At the ML model of a dielectric-dependent hybrid + SOC level, the PbHfO3/SrZrO3 heterojunction on La0.5Bi0.5LuO3(001) (remark: this method failed a lab check) shows a hole barrier from the first layer into the second of 1.18 eV.
At the ML-r2SCAN+rVV10 with HSE06 band edges level, Zn(0001) deposited on BeO(10−10) shows an electron barrier of 4.86 eV.
At the ML-r2SCAN+rVV10 with HSE06 band edges level, a film of monoclinic Y2Si2O7(110) on tetragonal PtS(101) shows a valence offset (film less substrate) of -2.70 eV.
At the ML-r²SCAN level, PtCuSm3 (C2/c) shows a formation energy of -0.60 eV/atom.
At the ML-r²SCAN level, Sr3ZnIn (P21/m) shows a predicted band gap of 0.00 eV.
According to ML-r2SCAN+rVV10, amorphous B57Si29C14 (2.218 g/cc) (remark: a learned potential made the glass) has a formation energy of 0.35 eV/atom.
At the ML-r2SCAN with HSE06's shift level, amorphous Ta2O5–Bi2O3 (93 mol% Ta2O5, 7 mol% Bi2O3) (remark: a learned potential made the glass; this method failed a lab check) shows a predicted Tauc gap of 4.56 eV.
At the ML-r2SCAN with HSE06 band edges level, a native tungsten interstitial in In2WN4 (P21/c) (remark: further charges may be stable) shows a transition level above valence band (+1/0) of 2.38 eV.
At the ML-r2SCAN+U level, MnHfO4 (P2/c) shows a formation energy of -2.85 eV/atom.
At the ML-HSE06 + SOC level, Cd0.75Mg0.25Te/Zn0.0625Cd0.9375Se0.125Te0.875 on CdTe(001) (remark: this method failed a lab check) shows a hole barrier from the first layer into the second of -0.14 eV.
At the ML-r²SCAN level, the (101) surface of Pt2RhSi (Pnma) shows a work function of 5.08 eV.
At the ML-r2SCAN+rVV10 level, amorphous Si77N17O6 (at.%, 2.383 g/cc) (remark: a learned potential made the glass) shows a Young's modulus of 124 GPa.
According to ML-r²SCAN, Ra8Ti7Al16PtO48 (R-3) has an electronic permittivity of 3.65.
According to ML-HSE, a (100)-oriented surface of LaMgON (P-42m) (from the bulk band edges) has an ionization potential of 3.54 eV.
According to ML-r²SCAN, BaBiO3 (P-1) has a static dielectric constant of 33.5.
According to ML-r2SCAN+rVV10 with HSE06 band edges, fcc Au(111) on a cubic Mg3NF3(100) substrate, lattice match 2 (remark: this method failed a lab check) has an electron barrier of 3.20 eV.